Approximate values from a learned model (not first-principles results).

compound  symmetry  theory  plasma frequency ωp [eV]
BaIr2CuSb  #129  ML-r2SCAN meta-GGA  2.96